Estimates for ideal, clean interfaces

Compound & Functional & Remark & Interfacial work of separation [J m⁻²] \\
\hline
P-6m2 ZrTe(10-11) on Cmcm TaB(111) & estimated r2SCAN+rVV10 & - & 3.3 \\
Pbcn V$_2$C(111)/Pm$\bar{3}$m MgPd(100) interface & estimated r2SCAN+rVV10 & - & 3.6 \\
TiN(001) deposited on HfSi$_2$(101) & estimated r2SCAN+rVV10 & this method has passed no lab check, and failed one on pairs that react & 1.5 \\
Pm$\bar{3}$m ScPd$_3$(100)/I$\bar{4}$2d CuPN$_2$(101) interface & estimated r2SCAN+rVV10 & this method failed a lab check: work of separation & 3.2 \\